* Pt5Ga3/Si (111) contact: ML-r2SCAN interface energy E_int -0.35 J m-2
* orthorhombic NiMgY2Rb2O6 (Cmcm, No. 63): ML-HSE06 estimated VBM–CBM gap 4.16 eV
* AuIn2 (111) contact to monolayer GaTe: ML-r²SCAN+rVV10 with HSE06 band edges (remark: this method failed a lab check) Schottky barrier to the conduction band 0.59 eV
* cubic AuCu (P-43m, No. 215), (110) slab: ML-r2SCAN electron work function 4.88 eV
* cubic ZnBa2TeO6 (Fm-3m, No. 225), (111) slab, from the bulk band edges: ML-r2SCAN ionisation energy 4.96 eV
* Nb3Ir/ZrO2 interface, interfacial oxygen 2 nm⁻²: ML-r2SCAN (remark: a learned potential made the glass; this method failed a lab check) Φm,eff 3.95 eV
* Al0.4375Ga0.5625As/Ge on InP(110): ML-HSE06+SOC (remark: this method failed a lab check) CBO (Ge relative to Al0.4375Ga0.5625As) -0.45 eV
* HfSiS (001) deposited on Cu2ZnSiS4 (010): ML-r²SCAN+rVV10 (remark: this method failed a lab check) separation work 0.38 J m-2
* orthorhombic MgK2H4 (Pnma, No. 62): ML-r2SCAN (remark: without LO-TO splitting) maximum zone-center phonon frequency (no LO-TO splitting) 1408 cm^-1
* fcc Ag, Fe in dilute solid solution: ML-r2SCAN solution energy E_sol (elemental solute reference) 1.23 eV
* hexagonal WTaS4 (P-6m2, No. 187), (0001) slab: ML-RPBE adsorption energy of atomic oxygen at the GGA-RPBE level 2.23 eV
* amorphous nickel-hafnium-silicon (62 at.% Ni, 16 at.% Hf and 22 at.% Si): ML-r2SCAN (remark: a learned potential made the glass; the modulus is about 15% above a fully relaxed glass's) Young's modulus 138 GPa